Approximate values: calculated results with some random noise added.

The approximate r²SCAN result for the metastable transition level (+4/+3) above E_v of F on O's site next to N on O's site in β-Ga2O3 (C2/m) (remark: F_O–N_O(+4) may not be converged) is about 0.34 eV.
Here the metastable double donor level (+2/+1) above E_v for N on O's site next to interstitial H in cubic Sc2O3 (Ia-3) is given by approximate HSE06 as 1.70 eV.
The approximate HSE06 prediction for the metastable transition level (-3/-4) above E_v of the C-Mg pair (CO–MgHf) in monoclinic hafnium dioxide is about 3.98 eV.
Checked the approximate HSE06 metastable double acceptor level (-1/-2) above E_v for the Zn-Cu pair (Zn(Al)–Cu(i)) in alpha-aluminium oxide (R-3c, No. 167) (remark: the host may rearrange around Zn_Al–Cu_i(-2); Zn_Al–Cu_i can rearrange into a lower defect) and got about 7.01 eV.
The approximate PBE0 metastable double acceptor level (-1/-2) above E_v for the Zr-vacancy pair (ZrLa–VO) in hexagonal lanthanum(III) oxide (P-3m1, No. 164) is about 5.05 eV.
Approximate r²SCAN | a C-on-O substitution (CO) in beta-gallia (C2/m, No. 12) | metastable triple donor level (+3/+2) above E_v | 1.1 eV
The approximate r²SCAN functional places the metastable transition level (-5/-6) above E_v for the Al-Ti pair (AlHf–TiHf) in o-hafnium dioxide (Pca21, No. 29) (remark: Al_Hf–Ti_Hf(-6) may not be converged) at 4.6 eV.
Going by approximate r²SCAN, the metastable triple donor level (+3/+2) above E_v for C on O's site next to Sr on Hf's site in HfO2 (Pca21) should be about 1.57 eV.
The metastable acceptor level (0/-1) above E_v for C on O's site next to Y on Hf's site in HfZrO4 (Pc, an ordered alloy), according to approximate PBE0, is about 3.70 eV.
Approximate HSE06 metastable transition level (+5/+4) above E_v for the Ge-N pair (GeIn–NO) in c-indium sesquioxide (remark: the host may rearrange around Ge_In–N_O(+5); Ge_In–N_O(+5) may not be converged): about 0.4 eV.
Approximate r²SCAN metastable acceptor level (0/-1) above E_v for the F-Ta pair (FO–TaHf) in ordered Hf0.5Zr0.5O2 (Pc, No. 7, ordered alloy structure): 4.5 eV.
For the metastable triple acceptor level (-2/-3) above E_v for In on Hf's site next to Mg on Hf's site in monoclinic HfO2 (P21/c), the approximate HSE06 value is about 1.55 eV.
The entry for the Cl-Sr pair (ClO–SrZr) in baddeleyite (zirconium oxide) (remark: Cl_O–Sr_Zr(+1) has rearranged away from the named sites; the host may rearrange around Cl_O–Sr_Zr(+1)) records the approximate HSE06 metastable donor level (+1/0) above E_v as about 0.57 eV.
In approximate HSE06, the metastable double acceptor level (-1/-2) above E_v associated with the Mg-Sc pair (MgZr–ScZr) in monoclinic zirconium oxide (P21/c, No. 14) is about 2.30 eV.
The metastable double donor level (+2/+1) above E_v that approximate r²SCAN assigns to the C-C pair (CAl–CAl) in α-aluminium oxide (R-3c, No. 167) is 3.64 eV.
In the approximate HSE06 description of the Ge-H pair (Ge(La)–H(i)) in hexagonal lanthanum(III) oxide (P-3m1, No. 164) (remark: the host may rearrange around Ge_La–H_i(-2)), the metastable double acceptor level (-1/-2) above E_v is about 2.76 eV.
Question: For Hf on Al's site next to interstitial H in α-Al2O3 (R-3c), what is the metastable double donor level (+2/+1) above E_v in approximate HSE06? Answer: 5.42 eV.
Q: What is the approximate HSE06 metastable transition level (+4/+3) above E_v for the C-Y pair (CO–YHf) in m-hafnium dioxide? A: about 1.7 eV.
